Machine-learning estimates, not calculations

1. Imm2 Cu2GeTe3(101) on P-3m1 Li2CeP2(0001): ML-r²SCAN+rVV10 (remark: this method failed a lab check: work of separation) work of separation 1.14 J/m²
2. P6/mmm SrAg₅(112̄1)/Cmc2₁ K₂S₃(010) interface: ML-r²SCAN+rVV10 (remark: this method failed a lab check: work of separation) work of separation 1.35 J/m²
3. I4/mmm TiAl3(101) on C2/c Y2SiO5(11-1): ML-r²SCAN+rVV10 (remark: this method failed a lab check: work of separation) work of separation 1.54 J/m²
4. R3̄c Ni₃C(112̄3)/I4₁/amd YSi₂(103) interface: ML-r²SCAN+rVV10 work of separation 3.41 J/m²
5. I4₁md NbAs(001)/I4/mcm Nb₅Ge₃(110) interface: ML-r²SCAN+rVV10 work of separation 4.48 J/m²
6. Cmcm YSi(010)/I4̄2d CdSnP₂(110) interface: ML-r²SCAN+rVV10 (remark: this method failed a lab check: work of separation) work of separation 1.71 J/m²
7. P-3m1 Co2AlSi2(01-11) on Pnma SrHfO3(010): ML-r²SCAN+rVV10 (remark: this method failed a lab check: work of separation) work of separation 1.46 J/m²
8. Pm3̄m ErMg(110)/Im3̄m Na(111) interface: ML-r²SCAN+rVV10 work of separation 0.86 J/m²
9. Pnma CaSnO₃(010)/Pm3̄m KMgH₃(110) interface: ML-r²SCAN+rVV10 work of separation 1.59 J/m²
10. P6₃/mmc NiAs(101̄0)/Pm3̄m PrMg(100) interface: ML-r²SCAN+rVV10 work of separation 2.94 J/m²
11. C2/m NbAs₂(101̄)/P2₁3 CoSi(100) interface: ML-r²SCAN+rVV10 work of separation 1.79 J/m²
12. wolframite-type InTaO₄(1̄11)/CoAl(110) interface: ML-r²SCAN+rVV10 (remark: this method failed a lab check: a work of adhesion's change between two substrates) work of separation 1.46 J/m²